Estimates, from a fitted model

For each compound: ML-estimated θ_D [K]; ML-estimated room-temperature thermal conductivity [W/(m K)]; ML-estimated enthalpy of formation [eV/atom]; ML-estimated melting temperature [K]
Co₁.₀₅Mn₁.₉₅Ga, 415 7.9 -0.24 1494
TmNd₃Zn₆Fe₆Cd₃, 272 10 -0.21 1135
MgPrSi₃, 381 15 -0.47 1382
BaPF₇, 294 1.7 -3.38 702
NdFeAsRb₀.₉₅F₀.₀₅, 175 1.6 -0.73 1236
Sr₀.₄Ca₀.₆Pt₂, 240 22 -0.84 2059
Ba₀.₉₂Ni₄Sb₂.₆₄Sn₉.₃₆, 254 17 -0.32 1038
CeSiNi, 265 4.4 -0.76 1543
Ta₄SiNi [P4/mcc], 342 13 -0.41 2397
K8HF6N2O3Os, 248 0.9 -1.97 772
LuPdP, 285 3.3 -1.31 1896
Ga₀.₈₀₉Ti₀.₀₀₆₈Zr₀.₀₂₇₂B₂, 640 32 -0.01 1429
Sr2Ir2Sb2SeF2, 211 3.8 -1.80 1493
Ca0.931Mg2.061Al0.0068Sn0.0012, 362 47 -0.13 961
SFeSb₀.₈₇Sn₀.₁₃, 438 4.3 -0.38 1285
Ba0.3Sr1.7ZnN2, 314 2.0 -0.67 1406
Mn₂Fe₀.₄Co₁.₆P₂, 505 4.7 -0.60 1440
Mo0.43Zr0.57, 295 15 -0.14 1878
Ba₂YNi₀.₇Cu₂.₃O₆.₈₅, 395 3.5 -2.20 1651
NaYGe₂Pd, 281 13 -0.71 1342
BaCu₂SnTe₂Se₂, 196 0.77 -0.74 1068
Cr₅Se₄, 278 1.8 -0.55 1362
LiBi₂, 125 27 -0.26 685
Eu₀.₉Sm₀.₁O, 340 1.9 -3.20 2267
ordered K₁.₇₅Li₀.₂₅O, 301 1.7 -1.37 966
Fe0.97Co0.03Se, 205 4.0 -0.35 1233
Sc₃FeP₄, 493 4.8 -1.32 1800
In₀.₉₅Si₀.₀₅, 128 34 -0.02 409
TmAl9Rh2, 443 22 -0.60 1597
Lu0.66Tb0.99Ni21B6, 441 24 -0.31 1612
Pt3Co4Si13, 441 43 -0.41 1489
NiFe₄Sb₁₁.₉₂B₀.₀₈, 297 2.4 -0.11 1063